Surrogate-model predictions for possibly hypothetical materials

Compound	Case	Theory	WF [eV]
perovskite-type TmRh3B	(111)-oriented surface	ML-r²SCAN	4.67